crystal & space group & method & estimated direct band gap with SOC [eV] \\
\hline
Cs$_3$Sc$_4$Ag$_9$As$_8$O$_{32}$ & Cmm2 & ML-r2SCAN & 2.14 \\
SrSnIrO6 & P-31c & ML-GW (G₀W₀@r2SCAN) & 1.79 \\
CdBeS$_2$ & P$\bar{4}$m2 & ML-r2SCAN & 2.61 \\
Cs2TlRhF6 & Fm-3m & ML-HSE06 & 4.07 \\
AuAlTe$_2$ & P4$_2$/m & ML-HSE06 & 2.58 \\
BaSO$_3$ & P2$_1$/m & ML-GW (G₀W₀@r2SCAN) & 7.45 \\
HgSnAs2 & I-42d & ML-r2SCAN & 0.07 \\
K3CeSc3P8S14 & P422 & ML-HSE06 & 1.76 \\
O$_{14}$H$_{14}$Cu$_2$I$_2$N$_4$ & C2/c & ML-HSE06 & 3.95 \\
Bi$_6$SnSe$_{10}$ & R$\bar{3}$m & ML-r2SCAN+rVV10 & 0.07 \\
Cs₂TiI₂Cl₄ & I4/mmm & ML-HSE06 & 2.20 \\
C$_{16}$H$_{17}$IO$_2$Sn & Cc & ML-HSE06 & 4.34 \\
C$_{18}$H$_{14}$AuCl$_2$SbS & P$\bar{1}$ & ML-r2SCAN+rVV10 & 2.57 \\
Sn$_2$YInSe$_5$ & P$\bar{1}$ & ML-r2SCAN+rVV10 & 1.03 \\
Na₂PbSiS₄ & I4̄2m & ML-r2SCAN & 1.96 \\
Ra$_3$Ca$_6$La$_4$O$_{20}$ & P1 & ML-HSE06 & 4.70 \\